# Machine-learning estimates for possibly hypothetical materials (not simulated directly)

| formula | symmetry | functional | remark | result |
|---|---|---|---|---|
| MgCo5Al4 | P4/mmm | ML-DFT-r2SCAN | - | plasma frequency 3.49 eV |
| Ba6In3Mg20 | R-3m | ML-DFT-r2SCAN | - | plasma frequency 2.26 eV |
| Br2CsF(100) surface | P4/mmm | ML-r2SCAN+rVV10 | - | ionization energy 6.16 eV |
| Al4Fe3W2(010) surface | C2/m | ML-DFT-r2SCAN | - | work function 4.62 eV |
| Sc2VO4 | C2/m | ML-PBEsol+U | without LO-TO splitting | highest zone-center phonon 623 cm⁻¹ |
| amorphous Bi28Ta26Cu24Nb22 oxide | - | ML-DFT-r2SCAN | a learned potential made the glass | static dielectric constant 23.2 |
| C7H4AgNO2S2 | P2_1/c | ML-r2SCAN+rVV10 | - | estimated band gap 1.86 eV |
| IrS4SbZn | P2_1/c | ML-DFT-r2SCAN | - | estimated band gap 1.17 eV |
| Al31AuO48 | R3 | ML-r2SCAN+rVV10 | - | estimated band gap 1.38 eV |
| ZrNb(PO4)3 | R3c | ML-r2SCAN+U | without LO-TO splitting | highest zone-center phonon 1282 cm⁻¹ |
| amorphous Zr56Al44 oxynitride with 20% N | - | ML-r2SCAN+rVV10 | a learned potential made the glass | formation energy -3.04 eV/atom |
| Mo(110) deposited on NaF(110) (rock salt type) | - | ML-r2SCAN+rVV10 with HSE06 band edges | - | electron barrier 2.53 eV |